Neither calculated nor measured, every value below is a machine-learned model's estimate of what the named method would find. Some random noise has been added.

As for the 1NN complex of one Nb atom in place of a host Al atom with the Au interstitial in LaAlO3 (R-3c) (remark: all defects neutral), the pair binding energy with ML-HSE06 comes out at 3.96 eV.
The ML-HSE06 prediction for the defect-defect binding energy of the S interstitial with Cl substituting for O as its nearest neighbour in hexagonal La2O3 (remark: all defects neutral) is 2.4 eV.
If ML-HSE06 is used for an interstitial Cl atom and Na on the C sublattice side by side in C, the resulting association energy (energy released on pairing, with all species neutral) is 6.46 eV.
According to ML-HSE06, the neutral complex binding energy for the Cd-on-Mg substitution directly beside an extra Pd atom between lattice sites in rock-salt MgO equals 1.6 eV.
Density functional theory with ML-HSE06 puts the pair binding energy (neutral charge states, negative if unbound) for the nearest-neighbour pair of interstitial Sc and a single B interstitial in litharge-type SnO at about 0.2 eV.
In the case of In2O3 with Cl substituting for O sitting right next to one O atom in an interstitial position (remark: all defects neutral), the binding energy from ML-HSE06 is 0.89 eV.
